# Neural-network predictions (not first-principles results)

Formula	Theory	Remark	n-type barrier height [eV]
La2Ni3 deposited on β-Ga2O3(001)	ML-r2SCAN with HSE06 band edges	this method failed a lab check	-0.1
WN deposited on Ge(111)	ML-r2SCAN with HSE06 band edges	this method failed a lab check	0.5
AuGa on β-Ga2O3(010)	ML-r2SCAN with HSE06 band edges	this method failed a lab check	0.7
TiC on AlSb(001)	ML-r2SCAN with HSE06 band edges	this method failed a lab check	0.8
Ca2In on AlGaAs2(001)	ML-r2SCAN with HSE06 band edges	this method failed a lab check	0.5
ScAs deposited on GaN(10-10)	ML-r2SCAN with HSE06 band edges	this method failed a lab check	1.0
ScSn2 deposited on AlGaN2(0001)	ML-r2SCAN with HSE06 band edges	this method failed a lab check	1.8
BePd on InP(110)	ML-r2SCAN with HSE06 band edges	this method failed a lab check	0.3
WN on Si(111)	ML-r2SCAN with HSE06 band edges	this method failed a lab check	0.3
Ru2P deposited on Si(110)	ML-r2SCAN with HSE06 band edges	this method failed a lab check	0.5
Zr2Rh on In2AsP(110)	ML-r2SCAN with HSE06 band edges	this method failed a lab check	-0.1
ZrB12 deposited on β-Ga2O3(100)	ML-r2SCAN with HSE06 band edges	this method failed a lab check	0.1
La5Si3 deposited on CdZnTe2(001)	ML-r2SCAN with HSE06 band edges	this method failed a lab check	0.1
Ni3Ge deposited on InAs(001)	ML-r2SCAN with HSE06 band edges	this method failed a lab check	-0.3
TaAl3 on SiGe(001)	ML-r2SCAN with HSE06 band edges	this method failed a lab check	0.6
LaH2 deposited on α-Ga2O3(0001)	ML-r2SCAN with HSE06 band edges	this method failed a lab check	0.1